C10H14N2SiO6 (space group P2_1) was studied in ML-r2SCAN+rVV10, where its predicted band gap equals 3.79 eV.